A fitted model's guesses for materials that may not exist.

Yb2O2S [P-3m1], at 300 K; ML-DFT (r2SCAN); isotopically pure lattice thermal conductivity: 15.8 W/(m K)
BeMgSe2 [R3m]; ML-hybrid DFT (HSE06); predicted band gap: 3.28 eV
ML MoSe2 on a CuZn(110) electrode; ML-r2SCAN+rVV10; unrelaxed work of separation: 0.67 J/m²
Sr4BiPI2 [P2/m]; ML-r2SCAN+rVV10; hole mass: 0.88 m_e
Im-3m Na(110) deposited on I4/mmm Ca4Bi2O(001); ML-r2SCAN+rVV10 (remark: this method failed a lab check); work of separation: 0.49 J/m²
AlBe2LiTe4 [I-42m]; ML-DFT (r2SCAN); electronic permittivity: 6.39
Sn3Co2Zr3 [Cmcm]; ML-DFT (r2SCAN); shear modulus: 58 GPa
ML arsenene on an AuAl2(111) electrode; ML-r2SCAN+rVV10; unrelaxed work of separation: 0.78 J/m²
GaN(0001)/Pd3B interface; ML-r2SCAN with HSE06 band edges (remark: this method failed a lab check); electron barrier: 1.22 eV
AlBe2SbN4 [Pmn2_1]; ML-DFT (r2SCAN); bulk modulus: 186 GPa
Th2Ag2Cl2O3 [P2/m]; ML-r2SCAN+rVV10; energy of formation: -2.65 eV/atom
a-Bi–Se (41 at.% Bi and 59 at.% Se); ML-DFT (r2SCAN) (remark: a learned potential made the glass); static dielectric constant: 27.7